Estimates for ideal, clean interfaces

At the ML-predicted r2SCAN+rVV10 level, Sb$_2$Te(0001) (P-3m1) with a Bi$_4$Se$_3$(0001) (R-3m) overlayer shows an interfacial work of separation of 0.48 J/m2.
According to ML-predicted r2SCAN+rVV10, Cmcm CaAg(010) on R-3m MgB9N(0001) (remark: this method failed a lab check: work of separation) has an interfacial work of separation of 1.56 J/m2.
According to ML-predicted r2SCAN+rVV10, SiC(110) (F-43m) with a LiI(100) (Fm-3m) overlayer has an interfacial work of separation of 0.4 J/m2.
At the ML-predicted r2SCAN+rVV10 level, KrF$_2$(112) (I4/mmm) with a Cr$_3$C$_2$(101) (Pnma) overlayer (remark: this method failed a lab check: work of separation) shows an interfacial work of separation of 3.98 J/m2.
According to ML-predicted r2SCAN+rVV10, Fm-3m Pd(111) on Fddd TiSi2(001) has an interfacial work of separation of 4.88 J/m2.
At the ML-predicted r2SCAN+rVV10 level, Pr$_2$O$_3$(0001) (P-3m1) with a Ti$_6$O(0001) (P-31c) overlayer (remark: this method failed a lab check: work of separation) shows an interfacial work of separation of 2.29 J/m2.
At the ML-predicted r2SCAN+rVV10 level, ZnGeO$_3$(0001) (R-3) with a Sb(01-15) (R-3m) overlayer (remark: this method failed a lab check: work of separation) shows an interfacial work of separation of 0.39 J/m2.
According to ML-predicted r2SCAN+rVV10, SnF$_3$(110) (Fm-3m) with a TiN(100) (Fm-3m) overlayer (remark: this method failed a lab check: work of separation) has an interfacial work of separation of 1.94 J/m2.
At the ML-predicted r2SCAN+rVV10 level, Fd-3m ZrW2(100) on Pm-3n Nb3Sn(100) shows an interfacial work of separation of 5.64 J/m2.
According to ML-predicted r2SCAN+rVV10, Ta(110) on KTaO3(110) (cubic perovskite structure) (remark: this method failed a lab check: a work of adhesion's change between two substrates) has an interfacial work of separation of 1.86 J/m2.
At the ML-predicted r2SCAN+rVV10 level, Ta$_2$AlC(0001) (P6$_3$/mmc) with a VRh$_3$(110) (Pm-3m) overlayer shows an interfacial work of separation of 5.73 J/m2.
At the ML-predicted r2SCAN+rVV10 level, ZrGe$_2$(001) (Cmcm) with a V(111) (Im-3m) overlayer shows an interfacial work of separation of 3.54 J/m2.
According to ML-predicted r2SCAN+rVV10, SrS(100) (Fm-3m) with a RbNdSe$_2$(10-11) (R-3m) overlayer has an interfacial work of separation of 0.29 J/m2.
According to ML-predicted r2SCAN+rVV10, CaGeN$_2$(001) (I-42d) with an Yb(100) (Fm-3m) overlayer (remark: this method failed a lab check: work of separation) has an interfacial work of separation of 2.33 J/m2.
At the ML-predicted r2SCAN+rVV10 level, Fm-3m Rh(111) on C2/m Ca3V2O8(100) (remark: this method failed a lab check: work of separation) shows an interfacial work of separation of 1.08 J/m2.
At the ML-predicted r2SCAN+rVV10 level, Ag(100) (Fm-3m) with a Ni$_3$Si(110) (Pm-3m) overlayer shows an interfacial work of separation of 2.79 J/m2.